Estimated by a model fitted to DFT

formula	theory	remark	work of separation per unit area [J/m^2]
Im-3m Na(100) on P4/mmm MnPd(110)	estimated r2SCAN+rVV10	-	1.37
P63/mmc NiSb(0001) on Fm-3m Cs2PtCl6(110)	estimated r2SCAN+rVV10	this method failed a lab check: work of separation	1.04